Output of a DFT surrogate for materials that may not exist (not calculations)

ML-r2SCAN+rVV10 predicts that Ba2TiSe4 (P21/m) (at 300 K) has an isotopically pure lattice thermal conductivity of 0.78 W/mK.
ML-rev-vdW-DF2 gives orthorhombic Nb6Zn2Cu5MoPt4 (Cmmm, No. 65) a predicted bandgap of 0.00 eV.
ML-r2SCAN+rVV10 predicts that an orthorhombic AuSn4(010)/orthorhombic Bi2MoO6(100) junction (remark: this method failed a lab check) has a work of separation W_sep of 0.60 J/m2.
ML-r2SCAN+rVV10 predicts that the Zn(10-10)/monolayer PtSe2 junction has an energy per unit area to separate the interface into unrelaxed slabs of 0.50 J/m2.
an ML model of the study of adsorption in HSE06 (starting from r2SCAN's structures) predicts that a (001)-oriented tetragonal Fe4Au3 surface (I4/mmm, No. 139) has an adsorption energy E_ads of C at the HSE06 level of 3.97 eV.
ML-DFT-r2SCAN predicts that LaDyAl2O6 (R32) (remark: 4f levels left out) has a predicted bandgap of 5.01 eV.
ML-r2SCAN and r2SCAN+rVV10 predicts that Cu2GaInTe4 (P-3) has a static dielectric constant ε0 of 13.6.
ML-r2SCAN on a learned potential's paths predicts that V_O migration in tetragonal BaTa7O9 (P4/mmm, No. 123) (path: the easiest) has an Em of 2.48 eV.
ML-DFT-r2SCAN predicts that orthorhombic Mo2PdPt3 (Pmm2, No. 25) has a Drude plasma energy ħΩ_p of 5.51 eV.
ML-HSE06 + SOC predicts that the In0.375Ga0.625As–CdS0.5625Se0.4375 heterointerface, (001) orientation, at the in-plane lattice constant of InP (remark: this method failed a lab check) has a conduction band lineup (second layer measured from the first layer) of 0.01 eV.
ML-r2SCAN+rVV10 predicts that BiScO2 (Pmmn) has a predicted bandgap of 0.00 eV.
ML-r2SCAN with HSE06 band edges gives a EuSi2/Ga2AsP(001) Schottky contact (remark: this method failed a lab check) a Schottky barrier Φn of 0.96 eV.
ML-r2SCAN+rVV10 gives amorphous Cu91B9 oxynitride with 31% N (remark: a learned potential made the glass) a Young's modulus E of 67 GPa.
ML-DFT-r2SCAN gives BeP2 (Fdd2) a predicted bandgap of 1.23 eV.
ML-r2SCAN+rVV10 with HSE06 band edges gives P-3m1 MgCl2(0001) on Pbam PbZrO3(100), fit 3 a valence band lineup (film measured from the substrate) of -3.64 eV.
ML-r2SCAN+U predicts that rhombohedral BaNiO3 (R-3m, No. 166) has a bulk elastic modulus of 108 GPa.
ML-r2SCAN+rVV10 gives triclinic Rb2Er2Se4S (P1, No. 1) (remark: without LO-TO splitting) a top zone-centre optical mode of 304 1/cm.
ML-r2SCAN with HSE06 band edges gives a TiOs/AlN(000-1) Schottky contact (remark: this method failed a lab check) a Schottky barrier Φn of 2.68 eV.
ML-r2SCAN with HSE06 band edges gives Mg3La on β-Ga2O3(-201) (remark: this method failed a lab check) a Schottky barrier Φn of -0.37 eV.
ML-DFT-r2SCAN predicts that Ta2Pd9Ag (I4/mmm) has a bulk elastic modulus of 195 GPa.
ML-DFT-r2SCAN gives a-MoNiSc (atomic ratio Mo:Ni:Sc = 66:24:10) (remark: a learned potential made the glass) a ΔE_form of 0.19 eV per atom.
an ML model of a dielectric-dependent hybrid + SOC predicts that the BaZrO3–PbHf0.75Ti0.25O3 heterointerface, (001) orientation, at the in-plane lattice constant of NdScO3 (remark: this method failed a lab check) has a conduction band lineup (second layer measured from the first layer) of -0.83 eV.
ML-r2SCAN and r2SCAN+rVV10 predicts that SiP2Se6 (R3) has a static dielectric constant ε0 of 12.0.
ML-r2SCAN+rVV10 with HSE06 band edges gives the In(101)/monolayer α-In2Se3 (octahedral In down) junction (remark: this method failed a lab check) a Schottky barrier Φn of -0.55 eV.